All results below come from a machine-learned surrogate that estimates what the named method would give; none is a calculation or measurement. Some random noise has been added.

With exchange and correlation described by ML-estimated HSE06, the binding energy Eb for neutral pair from neutral constituents (positive = bound) for a complex of substitutional Li and substitutional Se (Li_Si–Se_Si) in Si-I is 2.84 eV.
The ML-estimated HSE06 data give the E_bind for neutral defects (energy cost of separating the pair) for Cu on N's site next to Ni on N's site in Si2N2O (Cmc21) as about 0.4 eV.
For an interface holding 12.1 Cl atoms per square nanometre between Bi(0001) and baddeleyite-type ZrO2(001) (remark: not checked against measurements), the relaxed film-substrate work of separation at the ML-estimated r2SCAN level of theory is 0.2 J/m^2.
ML-estimated HSE06 | Cu on Si's site next to interstitial C in zinc-blende SiGe (F-43m, an ordered alloy) | E_b for neutral pair from neutral constituents (energy released on pairing) | 1.3 eV
